Formula  Symmetry  Functional  ε(0)
NbO5V  #14  ML-r2SCAN  41.1
F6NaV  #2  ML-r2SCAN+U and HSE06  5.94